Estimates for ideal, clean interfaces

compound; method; remark; result
P3221 SiO2(01-11) covered by I-42d AgInSe2(110); ML-r2SCAN+rVV10; -; ideal work of separation (W_sep) 0.45 J m⁻²
Fm-3m NaI(100) covered by I41md NbP(001); ML-r2SCAN+rVV10; this method failed a lab check: work of separation; ideal work of separation (W_sep) 0.8 J m⁻²
Pnma ScAlO3(001) on F-43m CdS(110); ML-r2SCAN+rVV10; -; ideal work of separation (W_sep) 0.77 J m⁻²
R-3m Pt2Te3(0001) on Pnma Sr3SiO(100); ML-r2SCAN+rVV10; this method failed a lab check: work of separation; ideal work of separation (W_sep) 0.91 J m⁻²
Fm-3m Cs2TeCl6(110) covered by Fm-3m DyH2(110); ML-r2SCAN+rVV10; this method failed a lab check: work of separation; ideal work of separation (W_sep) 1.4 J m⁻²
Fm-3m RbCl(100) covered by P6/mmm LaZn5(0001); ML-r2SCAN+rVV10; this method failed a lab check: work of separation; ideal work of separation (W_sep) 0.46 J m⁻²
Pm-3m PrCd(100) covered by Fm-3m Cu(110); ML-r2SCAN+rVV10; -; ideal work of separation (W_sep) 2.65 J m⁻²
P-6m2 NbN(10-11) covered by I4/mmm Mn2Au(110); ML-r2SCAN+rVV10; -; ideal work of separation (W_sep) 3.03 J m⁻²
Pnma Cr3C2(001) on Fd-3m LaRu2(100); ML-r2SCAN+rVV10; -; ideal work of separation (W_sep) 4.05 J m⁻²
Os(0001)/diamond-type C(110) interface; ML-r2SCAN+rVV10; this method failed its lab check; separation work 4.95 J m⁻²
Fm-3m Co(100) covered by Fm-3m TbTe(100); ML-r2SCAN+rVV10; -; ideal work of separation (W_sep) 2.13 J m⁻²
Pm-3m RuAl(110) on R3c BiAlO3(11-20); ML-r2SCAN+rVV10; this method failed a lab check: work of separation; ideal work of separation (W_sep) 2.65 J m⁻²